1. Ce3HfZrCTe4 (P63mc): ML-r2SCAN shear modulus 43.7 GPa
2. amorphous Si68P31In1 oxide: ML-r2SCAN+rVV10 (remark: a learned potential made the glass) density 2.35 g/cm³
3. KTlSrZn₂Si₂Te₈ (P222), (010) slab: ML-r2SCAN surface energy 0.20 J/m²
4. SiGe (Ge fraction 0.875)/Zn₀.₀₆₂₅Mg₀.₉₃₇₅S₀.₈₁₂₅Se₀.₁₈₇₅ heterojunction on a (110) Ge substrate: ML-HSE06+SOC (remark: this method failed a lab check) electron barrier from the first layer into the second 0.40 eV
5. In0.3125Ga0.6875As/In0.375Ga0.625As0.5625P0.4375 on GaAs(001): ML-HSE06+SOC (remark: this method failed a lab check) electron barrier from the first layer into the second 0.21 eV
6. MgZrPd6 (P4/mmm): ML-r2SCAN plasma frequency 4.22 eV
7. ZnO(0001̄) contacted by Pt₂Sn₃: ML-r2SCAN with HSE06 band edges (remark: this method failed a lab check) electron barrier 0.45 eV
8. In₀.₆₈₇₅Al₀.₁₈₇₅Ga₀.₁₂₅P/GaP heterojunction on a (110) GaAs substrate: ML-HSE06+SOC (remark: this method failed a lab check) electron barrier from the first layer into the second -0.03 eV
9. a-Si₀.₆₃Mg₀.₂₁B₀.₁₆O₁.₄₄₃N₀.₁₇₈: ML-r2SCAN+rVV10 (remark: a learned potential made the glass) formation energy -2.66 eV/atom
10. Cd₈Ge₃I₃Br₁₈ (P3̄m1): ML-r2SCAN electronic permittivity 4.51
11. Mg₂Ge (magnesium germanide) (Fm3̄m), Ge self-interstitial, defect formation energy minimized over growth conditions: ML-r2SCAN with HSE06 band edges (remark: further charges may be stable) formation energy with Fermi level in mid gap 2.21 eV
12. Sr₃SiO₅ (R3m): ML-r2SCAN, quasi-harmonic to first order mean linear thermal expansion at 300 K by r2SCAN 9.7 10⁻⁶/K